Task: estimate the ML-r2SCAN+U result for HfMn6V4Cr2O24 [P1].
Answer: predicted gap slope with log volume 0.71 eV

Q: What does ML-r2SCAN+U give for LaMg2B3Te2O12 [Pc]?
A: The predicted gap slope with log volume is 0.49 eV.

Task: estimate the ML-DFT-r2SCAN result for LiRhF6 [Cc].
Answer: predicted gap slope with log volume 0.26 eV

Q: What does ML-DFT-r2SCAN give for Co5V4Sb5 [I-4]?
A: The predicted gap slope with log volume is -0.68 eV.

Q: What does ML-DFT-r2SCAN give for Rb4Ga3H4Au [P-4]?
A: The predicted gap slope with log volume is -0.19 eV.

Task: estimate the ML-r2SCAN+rVV10 result for C10H14I2MnN2O2 [P-1].
Answer: predicted gap slope with log volume 1.39 eV

Task: estimate the ML-r2SCAN+rVV10 result for Sn16H12Cl2HgN4O2 [P-1].
Answer: predicted gap slope with log volume 2.92 eV

Q: What does ML-DFT-r2SCAN give for SiN2 [Pa-3]?
A: The predicted gap slope with log volume is -5.78 eV.

Q: What does ML-r2SCAN+U give for WNiZn2O6 [P21/c]?
A: The predicted gap slope with log volume is 1.73 eV.

Q: What does ML-DFT-r2SCAN give for Ag3Ga7Ge5S20 [I-4]?
A: The predicted gap slope with log volume is -1.23 eV.

Task: estimate the ML-r2SCAN+U result for Mn3CrSn2As6O24 [P1].
Answer: predicted gap slope with log volume 0.10 eV

Q: What does ML-DFT-r2SCAN give for ordered Sn0.125Si0.875V2O7 [R-3]?
A: The predicted gap slope with log volume is -1.14 eV.

Task: estimate the ML-DFT-r2SCAN result for ScSbO4 [P21/c].
Answer: predicted gap slope with log volume -7.69 eV

Task: estimate the ML-r2SCAN+rVV10 result for SrMg2P2 [P-3m1].
Answer: predicted gap slope with log volume 1.12 eV

Task: estimate the ML-r2SCAN+U result for CoMgF6 [R-3].
Answer: predicted gap slope with log volume 0.65 eV

Task: estimate the ML-r2SCAN+U result for CsGdMnO3 [Cmcm].
Answer: predicted gap slope with log volume -1.58 eV

Task: estimate the ML-r2SCAN+U result for Ni5Ra6O15 [R32].
Answer: predicted gap slope with log volume -0.10 eV

Q: What does ML-DFT-r2SCAN give for MgNd2S4 [C2/c] (remark: 4f levels left out)?
A: The predicted gap slope with log volume is 2.42 eV.

Q: What does ML-r2SCAN+U give for CaHf3O13P3 [P21/m]?
A: The predicted gap slope with log volume is 0.05 eV.

Q: What does ML-DFT-r2SCAN give for NaC2N3 [Cmc21]?
A: The predicted gap slope with log volume is 1.17 eV.

Task: estimate the ML-r2SCAN+U result for MgNiAl4O8 [R3m].
Answer: predicted gap slope with log volume -1.75 eV

Task: estimate the ML-DFT-r2SCAN result for Fr4CuSi2O7 [P-1].
Answer: predicted gap slope with log volume -0.49 eV

Task: estimate the ML-DFT-r2SCAN result for EuNaSeF [P4/nmm].
Answer: predicted gap slope with log volume -0.85 eV

Task: estimate the ML-DFT-r2SCAN result for In6CaSr2S12 [Pnnm].
Answer: predicted gap slope with log volume -2.64 eV

Task: estimate the ML-r2SCAN+rVV10 result for RuK2Br6 [C2/m].
Answer: predicted gap slope with log volume 0.88 eV

Q: What does ML-DFT-r2SCAN give for Al3CuSm4O12 [Im-3m] (remark: 4f levels left out)?
A: The predicted gap slope with log volume is -2.23 eV.

Q: What does ML-DFT-r2SCAN give for CaNa3B5O10 [P-1]?
A: The predicted gap slope with log volume is -4.47 eV.

Task: estimate the ML-DFT-r2SCAN result for BaSrAuN [Cmcm].
Answer: predicted gap slope with log volume 0.88 eV

Q: What does ML-r2SCAN+U give for beta-Ni2P2O7?
A: The predicted gap slope with log volume is -2.86 eV.

Task: estimate the ML-DFT-r2SCAN result for ordered CdTe0.25Se0.75 [P-43m].
Answer: predicted gap slope with log volume -2.37 eV

Task: estimate the ML-r2SCAN+rVV10 result for C8H8CoN2O6 [P1].
Answer: predicted gap slope with log volume 0.73 eV

Task: estimate the ML-r2SCAN+rVV10 result for C18H16N4Pt [C2/c].
Answer: predicted gap slope with log volume 1.39 eV